Estimates, from a fitted model

# ML-estimated characteristic Debye temperature [K]; ML-estimated shear modulus [GPa]
WYBa$_2$O$_6$: 417 71
Sn$_6$Ta$_3$Zr$_9$Gd$_2$: 269 58
TmAl$_6$Ge$_5$Ga: 322 36
Au$_4$V$_2$Zr [I4/mmm]: 250 59
Mn$_2$TmBr$_2$: 194 18
CuIr$_2$Te$_{3.9}$S$_{0.1}$: 160 25
Pd$_3$GaSr$_2$: 225 29
NbPrGe: 261 42
ZrCu2I: 219 27
Mg$_2$SrP$_2$: 424 42
Ga$_7$Mn$_2$DyLa$_2$: 306 52
Mn$_{2.66}$Co$_{4.85}$Ni$_{0.15}$B$_2$: 487 110
Mn$_2$Si: 554 100
GdAs$_{12}$Ni$_4$: 339 61
Li2SiPd3: 270 36
Si$_2$Rh$_3$S$_2$: 396 76
Nb0.07Zr0.93: 230 30
Sn$_2$As$_2$Te$_5$ [P-3m1]: 182 20
V$_2$Rh$_{15}$Te$_{15}$: 226 36
YO$_6$: 302 15
Co$_5$AgNi: 376 63
Cu$_{13}$Yb: 318 48
Y2N3: 482 78
SrAl$_{0.96}$Ga$_{0.04}$Ge: 254 34
Ba6Zr5S16: 286 34
Ta$_{0.57}$Yb$_{0.43}$: 166 32
PtCr$_2$N: 427 110
Ta$_{0.99}$Ni$_{0.01}$Fe$_2$: 406 110
BiFeLi [F-43m]: 210 26
Ti$_{0.9}$Ce$_{0.1}$B$_2$: 1043 220
SrSi$_{12}$Pd$_4$: 356 36
HoRuSb: 267 52